Approximate values from a learned model for real and hypothetical materials (not first-principles results):

[ML-DFT-r2SCAN] Ca3Ga2P4 in C2/c, (101) surface: E_vac − E_VBM = 4.14 eV
[ML-DFT-r2SCAN] F6MgPd(01-12) in R-3: E_vac − E_VBM = 9.56 eV
[ML-r2SCAN+rVV10] C16H19BrO3(100) in P-1: E_vac − E_VBM = 5.36 eV
[ML-r2SCAN+U] Al4NiO7(100) in Pbca: E_vac − E_VBM = 6.30 eV
[ML-r2SCAN+rVV10] O5Te(100) in C2: E_vac − E_VBM = 8.84 eV
[ML-DFT-r2SCAN] AlNNd2O5Ti(100) in P21/m (remark: 4f levels left out): E_vac − E_VBM = 5.49 eV
[ML-DFT-r2SCAN] GaFe2Sb3O12 in C2/c, (110) surface: E_vac − E_VBM = 7.33 eV
[ML-r2SCAN+rVV10] Na2(O2)F in C2/c, (101) surface: E_vac − E_VBM = 3.99 eV
[ML-r2SCAN+rVV10] Na3LaBr6 in R-3, (0001) surface: E_vac − E_VBM = 7.36 eV
[ML-r2SCAN+D4] AsSnTe3 in R-3, (0001) surface: E_vac − E_VBM = 4.90 eV
[ML-DFT-r2SCAN] InO4Sb(100) in I41md: E_vac − E_VBM = 7.65 eV
[ML-r2SCAN+rVV10] BaOSrTe(010) in Cmcm: E_vac − E_VBM = 4.79 eV